# Properties predicted by machine learning for materials that may not exist (not calculations)

ML-r2SCAN+rVV10 run on Mg(0001)–MnP-structured NiGe(210) interface (remark: this method failed a lab check) finished: work of separation = 1.89 J/m²
ML-r2SCAN+rVV10 run on amorphous Al0.65Zn0.27P0.08O1.45 (remark: a learned potential made the glass) finished: Young's modulus = 122 GPa
ML-HSE06 run on LaBiZnO4 [P212121] finished: predicted band gap = 3.94 eV
ML-r2SCAN run on LaZnCu [P63mc] finished: bulk modulus = 63 GPa